Surrogate-model predictions

compound & method & remark & work of separation [J/m²] \\
\hline
SiC(100) [F-43m] covered by tetragonal InGaSb2(100) [zincblende (110)] & ML-r²SCAN+rVV10 & - & 2.87 \\
orthorhombic BaCO3(100) covered by fcc Au(111) & ML-r²SCAN+rVV10 & this method failed a lab check: work of separation & 0.57 \\
bcc Li(110) covered by tetragonal W5Si3(110) & ML-r²SCAN+rVV10 & - & 2.38 \\
V(110) on CaMoO4(001) (scheelite structure) & ML-r²SCAN+rVV10 & this method failed a lab check: a work of adhesion's change between two substrates & 2.57 \\
cubic LiI(111) covered by trigonal Ge2As2Te5(0001) & ML-r²SCAN+rVV10 & - & 0.31 \\
α-BiTaO4(010) covered by rhombohedral CaPtF6(01-12) & ML-r²SCAN+rVV10 & - & 0.28 \\
Pm-3n V3Si(110) on Pm-3m MgAu(110) & ML-r²SCAN+rVV10 & - & 2.89 \\
rhombohedral Ba3Nb2O8(0001) covered by cubic PdCu3(111) & ML-r²SCAN+rVV10 & this method failed a lab check: work of separation & 0.48 \\
cubic K2O(111) covered by trigonal PtSe2(0001) & ML-r²SCAN+rVV10 & this method failed a lab check: work of separation & 0.42 \\
B1 NaI(100) covered by cubic TbHg(111) & ML-r²SCAN+rVV10 & this method failed a lab check: work of separation & 0.52 \\
α-Mg3Sb2(0001) covered by WC-type ZrTe(11-20) & ML-r²SCAN+rVV10 & this method failed a lab check: work of separation & 0.99 \\
cubic Ir(100) covered by B2 TiTc(110) & ML-r²SCAN+rVV10 & - & 6.21 \\
Pm-3m CoGa(110) on P-3m1 Ba3MgNb2O9(11-20) & ML-r²SCAN+rVV10 & this method failed a lab check: work of separation & 1.18 \\
tetragonal FeNi(001) covered by tetragonal TaP(001) & ML-r²SCAN+rVV10 & - & 4.38 \\
hcp Er(0001) covered by tetragonal Fe2B(001) & ML-r²SCAN+rVV10 & - & 4.06 \\
P4/mcc NbTe4(100) on P63/mmc Co(0001) & ML-r²SCAN+rVV10 & - & 1.45 \\
Imma BaAg2(011) on Pm-3m HoHg(100) & ML-r²SCAN+rVV10 & - & 1.56 \\
rhombohedral RbSmO2(10-14) covered by ferroelectric orthorhombic ZrO2(110) & ML-r²SCAN+rVV10 & - & 1.66 \\
P4/nmm TaMoN(001) on C2/m TaAs2(20-1) & ML-r²SCAN+rVV10 & - & 1.58 \\
cubic VN(100) covered by tetragonal ZrH2(101) & ML-r²SCAN+rVV10 & - & 2.37 \\
Fd-3m LaRu2(100) on Pnma Cr3C2(001) & ML-r²SCAN+rVV10 & - & 4.02 \\
monoclinic TaSe3(001) covered by trigonal TiTe2(0001) & ML-r²SCAN+rVV10 & - & 0.27 \\
Im-3m Fe(110) on I-42d CuGaSe2(110) & ML-r²SCAN+rVV10 & this method failed a lab check: work of separation & 1.82 \\
orthorhombic HfSi2(010) covered by tetragonal Ta2Ni(110) & ML-r²SCAN+rVV10 & - & 5.04 \\
rock salt-type NaCl(110)/Pt(111) interface & ML-r²SCAN+rVV10 & this method failed a lab check: a work of adhesion's change between two substrates & 0.67 \\
F-43m BP(110) on P42/m PdS(100) & ML-r²SCAN+rVV10 & - & 1.14 \\
tetragonal SrS2(001) covered by cubic HfPdSn(100) & ML-r²SCAN+rVV10 & - & 3.04 \\
Pm-3m TmIn3(100) on P63/mmc AuSn(10-11) & ML-r²SCAN+rVV10 & - & 1.98 \\
tetragonal Cu2CdGeSe4(001) covered by α-NdB3O6(10-1) & ML-r²SCAN+rVV10 & - & 0.36 \\
MAX-phase Zr2InN(0001) covered by B27-TiB(101) & ML-r²SCAN+rVV10 & - & 4.21 \\
F-43m BeTe(110) on I-42d AgInS2(110) & ML-r²SCAN+rVV10 & - & 1.27 \\
Pm-3m NbO(100) on Pm-3m MgAg(100) & ML-r²SCAN+rVV10 & - & 2.15 \\